Values estimated by a neural network.

According to ML-DFT-r2SCAN, a (010) slab of Cr3 Mg2 N5 [Cmc21] has a surface energy σ of 1.45 J m⁻².
According to ML-DFT-r2SCAN, Ca1 Cl6 Sn1 [R-3] has a K0 of 11.8 GPa.
At the ML-r²SCAN, averaged at 300 K, over all directions level, Ti5Te2Pb2O18 [P-31m] shows an average effective mass of holes of 1.06 mₑ.
At the ML-DFT-r2SCAN level, an amorphous SiO2/HfO2 stack with an oxide layer whose cations are 75% boron and 25% dysprosium (remark: a learned potential made the glass; this method failed a lab check; the HfO2 is largely crystalline) shows a threshold voltage shift ΔVth of -0.230 V.
According to ML-r²SCAN+rVV10, cubic CdS(110) covered by CoSi(100) (remark: this method failed a lab check) has a work of separation of 1.10 J m⁻².
According to ML-r²SCAN+rVV10 with HSE06 band edges, Co2FeGa(111) on a LaSF(001) substrate (remark: this method failed a lab check) has an n-SBH of -0.13 eV.
At the ML-DFT-r2SCAN level, a-Al0.44Sc0.33Si0.23O1.615 (remark: a learned potential made the glass) shows an ε(0) of 10.1.
At the ML-DFT-r2SCAN level, amorphous SiO2 with an Au3Ca metal gate (remark: a learned potential made the glass) shows an unrelaxed Wad of 1.18 J m⁻².
According to ML-r²SCAN+rVV10, a-Si0.98Zr0.02O2 (remark: a learned potential made the glass) has an energy of formation ΔEf of -2.99 eV atom⁻¹.
According to ML-r²SCAN+rVV10, C13H8BrNbOS [P21] has an effective hole mass of 7.6 mₑ.
At the ML-r²SCAN+rVV10 with HSE06 band edges level, calcium-site lanthanum (LaCa) in Ca1 Se1 [Fm-3m] (growth conditions most conducive to defect formation) (remark: further charges may be stable) shows a formation energy for EF in the middle of the band gap of -0.69 eV.
According to ML-DFT-r2SCAN, LuPtGa [Pnma] has a Drude plasma energy ħΩ_p of 4.39 eV.
According to ML-DFT-r2SCAN, Ag2 Al1 Be1 Se3 Si1 [Cm] has a static εr of 10.7.
At the ML-DFT-r2SCAN level, the (01-14) surface of LaYCu2GeSi [P3m1] shows a surface energy σ of 1.28 J m⁻².
At the ML-r²SCAN+U level, O1 Ra3 Sb2 [Cmcm] shows a predicted energy gap of 0.18 eV.
At the ML-DFT-HSE06 level, potassium-site barium (BaK) in tetragonal KBH4 (remark: further charges may be stable) shows a (1+/0) charge transition level above the VBM of 6.42 eV.
At the ML-r²SCAN+rVV10 level, La2Hf2O7(110) covered by Au(111) (remark: this method failed a lab check) shows a work of separation of 0.62 J m⁻².
At the ML-DFT-r2SCAN level, Hf1 Mn5 Nb4 [P4/mmm] shows a resistivity ρ at 300 K of 15.1 micro-ohm cm.
According to ML-DFT-r2SCAN, Cu1 Hg1 Mn2 [Fm-3m] has a Drude plasma energy ħΩ_p of 5.51 eV.
At the ML-r²SCAN+rVV10 level, Al1 Ca1 In1 Te4 [P4/nbm] shows an effective hole mass of 0.61 mₑ.
At the ML-DFT-r2SCAN level, Pd1 Sn2 Yb1 [Cmcm] shows a Drude plasma energy ħΩ_p of 3.91 eV.
At the ML-r²SCAN+rVV10 level, a (001) slab of Hf1 Sb2 [I4/mcm] shows a surface energy σ of 1.14 J m⁻².
According to ML-r²SCAN+rVV10, As2 Ba2 O1 Zn2 [I4/mmm] (for T = 300 K) has a lattice thermal conductivity κ_pure of isotopically pure material of 3.12 W m-1 K-1.
At the ML-DFT-r2SCAN level, O56 Si1 Y16 Zr15 [R-3m] shows an effective hole mass of 2.27 mₑ.
According to ML-DFT-r2SCAN, In2 Ni1 Pt9 [P4/mmm] has a K0 of 228 GPa.
According to ML-DFT-HSE06, CeUH2Br4 [P-1] has a predicted energy gap of 2.43 eV.
At the ML-r²SCAN with HSE06 band edges level, Ti on Hf's site in Hf7TiO16 [Fm-3m] (in the growth that favours it most) (remark: further charges may be stable) shows a formation energy for EF in the middle of the band gap of 0.66 eV.
According to ML-r²SCAN with HSE06 band edges, oxygen-site nitrogen (NO) in zinc-blende ZnO (remark: further charges may be stable) has a (0/1−) charge transition level above the VBM of 1.65 eV.
At the ML-DFT-r2SCAN level, O35 P6 Pd10 V4 [R3] shows a shear modulus G of 53 GPa.
At the ML-r²SCAN+rVV10 with HSE06 band edges level, tetragonal MoO2(001) on a Li2Te(111) substrate, lattice match 2 (remark: this method failed a lab check) shows an n-SBH of 1.93 eV.
According to ML-r²SCAN+rVV10 with HSE06 band edges, LaSeF(10-12) covered by SrO(100), lattice match 2 has a valence band offset ΔEv (positive if lower in LaSeF) of -1.07 eV.
At the ML-r²SCAN with HSE06 band edges level, nitrogen-site carbon (CN) in In1 Mg2 N4 P1 [Pmn21] (remark: further charges may be stable) shows a (1+/0) charge transition level above the VBM of 0.65 eV.